Estimated by a model fitted to DFT

R-3m NiBr2(0001) on a P63mc CdSe(10-10) substrate by surrogate r2SCAN+rVV10 => W_sep 0.21 J/m²
P4/nmm LiOH(001) on a Pbca ZnSb(100) substrate by surrogate r2SCAN+rVV10 => W_sep 0.14 J/m²